We used a machine-learned model to estimate what the named method would give for every value below; these are not calculations or measurements. Some random noise has been added.

The entry for CuPd(110)/rutile-type MgF₂(101) with 3.0 S atoms per square nanometre between film and substrate (remark: this method failed a lab check: a work of adhesion's change between two substrates) records the ML-predicted r2SCAN+rVV10 relaxed film-substrate work of separation as about 0.5 J/m².
Property: relaxed work of separation (cost per unit area of detaching the film, with the impurity on the more favourable face); system: Pt(001) on matlockite-type BiOCl(001) with 11.9 P atoms per square nanometre between them (remark: this method failed a lab check: a work of adhesion's change between two substrates); ML-predicted r2SCAN+rVV10 value: about 0.36 J/m².
For Cu on Zn's site next to interstitial Zn in wurtzite ZnO (P63mc), the ML-predicted DFT-HSE06 Eb for neutral pair from neutral constituents (positive if bound) is about 3.0 eV.
With the ML-predicted DFT-HSE06 functional, the association energy for neutral defects (isolated defects minus complex) for the P<sub>Si</sub>–Hf<sub>i</sub> complex in zincblende Si<sub>0.5</sub>Ge<sub>0.5</sub> (chemically ordered alloy) works out to about 0.5 eV.
If you need the dopant segregation energy (positive if the dopant prefers the semiconductor interior to every interface site) for a single Mn interstitial at the junction of HfRh₃ and Si(110) (remark: an idealized interface), ML-predicted DFT-r2SCAN gives -3.3 eV.
The ML-predicted DFT-HSE06 prediction for the E_bind (positive if bound) for neutral defects of the Mnᵢ–V_Ga pair in zinc-blende gallium monoarsenide is 3.9 eV.
Modelling an interface holding 1.3e15 atoms/cm² of N between RuAl(110) and WC-ended ζ-Fe2N-type W₂C(110) (remark: this method has passed no lab check, and failed one on pairs that react) with ML-predicted r2SCAN+rVV10, one finds that the relaxed work of separation (impurity left on the energetically preferred surface) is about 3.0 J/m².
Here the bulk-to-interface transfer energy (dopant energy at the best interface site minus that in the semiconductor) for the N_i defect at the junction of Nb₃Rh (relaxed from COD 1538197) and Si(100) (remark: an idealized interface) is given by ML-predicted DFT-r2SCAN as about -2.2 eV.
Applied to the W(110)/ZrO₂(101) (tetragonal zirconia type) interface after the addition of 1.3e15 N atoms per square centimetre (remark: not checked against measurements), ML-predicted DFT-r2SCAN gives the work of separation (relaxed separated slabs minus the joined interface, per unit area, with the impurity on its preferred side) as 0.57 J/m².
What does ML-predicted DFT-HSE06 give for the binding energy of the complex for neutral defects (> 0 is attractive) of Crᵢ–Niᵢ in beta-gallium sesquioxide? 1.1 eV.
This section concerns Na at an interstitial site at the interface between V₃Pt (relaxed from COD 1538794) and Ge(111) (remark: an idealized interface), whose segregation energy (minimum dopant energy over interface sites minus its energy within the semiconductor) in ML-predicted DFT-r2SCAN is -0.5 eV.
Checked the ML-predicted DFT-HSE06 interstitial trapping energy for the dopant-decorated vacancy SV in diamond-cubic Ge (Fd-3m) with an interstitial Co atom attached (remark: all defects neutral) and got 3.4 eV.
Within the ML-predicted DFT-HSE06 approximation, the binding energy (positive if they attract) (between neutral defects) for the Pd–Au complex (Pd(i)–Au(Ge)) in zinc-blende SiGe (long-range-ordered alloy) takes the value about 1.19 eV.
ML-predicted DFT-r2SCAN predicts the interface segregation energy (lowest-energy interface site minus semiconductor bulk site) for interstitial Mn at the interface of a-SiO₂ on Si(100) (remark: an idealized interface; a learned potential made the glass) to be 0.22 eV.
